## SiO2(100) (P4_12_12)/SiO2(01-11) (P3_221) interface
ML-r2SCAN+rVV10 with HSE06 band edges results
conduction band offset ΔEc (positive if lower in the substrate): -0.17 eV

## BP(110) (F-43m)/SnO2(100) (P4_2/mnm) interface
ML-r2SCAN+rVV10 with HSE06 band edges results
conduction band offset ΔEc (positive if lower in the substrate): 1.76 eV

## Sr2In2O5(100) (Ima2)/SrTiO3(110) (Pm-3m) interface, fit 2
ML-r2SCAN+rVV10 with HSE06 band edges results
conduction band offset ΔEc (positive if lower in the substrate): 0.27 eV

## AlAs(100) (F-43m)/AlAs(100) (F-43m) interface, fit 2
ML-r2SCAN+rVV10 with HSE06 band edges results
conduction band offset ΔEc (positive if lower in the substrate): 0.00 eV

## ZrO2(001) (P4_2/nmc)/AgCoO2(0001) (P6_3/mmc) interface
ML-r2SCAN+rVV10 with HSE06 band edges results
conduction band offset ΔEc (positive if lower in the substrate): -0.67 eV

## GaBO3(10-14) (R-3c)/La2Zr2O7(110) (Fd-3m) interface
ML-r2SCAN+rVV10 with HSE06 band edges results
conduction band offset ΔEc (positive if lower in the substrate): -0.57 eV

## C2/m SrBi2O4(100) on R-3m LiRhO2(0001)
ML-r2SCAN+rVV10 with HSE06 band edges results
conduction band offset ΔEc (positive if lower in the substrate): -0.83 eV

## NaF(100) (Fm-3m)/CdS(11-20) (P6_3mc) interface
ML-r2SCAN+rVV10 with HSE06 band edges results
conduction band offset ΔEc (positive if lower in the substrate): 3.48 eV

## P42/mnm SnO2(110) on C2/m As2Te3(100)
ML-r2SCAN+rVV10 with HSE06 band edges results
conduction band offset ΔEc (positive if lower in the substrate): -0.85 eV

## Pm-3m BaSnO3(110) on Cmcm TlI(001), fit 2
ML-r2SCAN+rVV10 with HSE06 band edges results
conduction band offset ΔEc (positive if lower in the substrate): -1.55 eV

## CoCr2O4(110) (Fd-3m)/ZnSb(010) (Pbca) interface
ML-r2SCAN+rVV10 with HSE06 band edges results
conduction band offset ΔEc (positive if lower in the substrate): 1.20 eV

## Pnma LaInO3(001) on I4/mmm Ba2ZrO4(001)
ML-r2SCAN+rVV10 with HSE06 band edges results
conduction band offset ΔEc (positive if lower in the substrate): -0.14 eV